crystal	symmetry	system	theory	remark	result
orthorhombic BaZn(SeO3)2	Pnma, #62	absolute temperature 300 K	ML-r2SCAN+U	-	lattice thermal conductivity κ_pure of isotopically pure material 1.1 W m-1 K-1
melt-quenched amorphous Ti–W (93 at.% Ti and 7 at.% W, 2.698 g/cm3)	-	-	ML-r2SCAN+rVV10	a learned potential made the glass	Young's modulus E 122 GPa
rhombohedral Co-Cu compound Co2Cu3(0001) surface	R-3m, #166	-	ML-r2SCAN	-	Ead of F using r²SCAN -0.4 eV
monoclinic SnLaCuGaO5	P21, #4	-	ML-r2SCAN	-	electron band mass 1.5 m_e
glassy Nb–As–Te (7 at.% Nb, 75 at.% As and 18 at.% Te)	-	-	ML-r2SCAN with HSE06's shift	a learned potential made the glass; this method failed a lab check	estimated optical band gap (Tauc) 0.8 eV
tetragonal FePt (001)/tetragonal HfO2 (001) interface	-	-	ML-r2SCAN+rVV10	this method failed a lab check	ideal work of separation (W_sep) 1.9 J m-2
monoclinic TeSe5	C2, #5	F at the Se position	ML-HSE06	further charges may be stable	E(+/0) - E_VBM 0.4 eV
tetragonal Zr-Pt-Ga compound Zr2Pt9Ga	P4/mmm, #123	-	ML-r2SCAN	-	shear modulus 93 GPa
tetragonal magnesium tungsten oxide (MgW2O6)	P42/mnm, #136	-	ML-r2SCAN	-	estimated bandgap energy 0.8 eV
tetragonal platinum selenide (PtSe)	P42/m, #84	(210) face	an ML model of the study of adsorption in HSE06 (starting from r2SCAN's structures)	-	adsorption energy E_ads of C at the HSE06 level 3.3 eV
orthorhombic magnesium cadmium oxide (Mg3CdO4)	Pmmm, #47	Li at the Mg position	an ML model of the study of a defect (r2SCAN, against HSE06's band edges)	further charges may be stable	defect formation energy at mid-gap under the most favorable growth conditions -0.4 eV
monolayer Bi2Te3 on Au(110)	-	-	ML-r2SCAN+rVV10 with HSE06 band edges	this method failed a lab check	electron Schottky barrier -0.7 eV
monoclinic strontium lanthanum yttrium selenide (SrLa2YSe4)	P2/m, #10	(100) face	ML-r2SCAN+rVV10	-	surface energy per unit area 0.7 J m-2
anti-ThCr2Si2-type Gd2BiO2 (001)/hexagonal AlN (10-10) interface	-	-	ML-r2SCAN+rVV10 with HSE06 band edges	this method failed a lab check; 4f levels left out	electron Schottky barrier 2.5 eV
glassy Al0.47B0.25Ca0.18Si0.1Ox	-	-	ML-r2SCAN	a learned potential made the glass	dielectric constant κ (static) 7.3
ScSnTe2	R-3m	(01-12) surface	ML-r2SCAN	-	workfunction 4.4 eV